# Neural-network predictions for real and hypothetical materials

ML-DFT-HSE06 predicts that Ge2 Ni2 Pd1 (#127) has a predicted E_gap of 0.00 eV.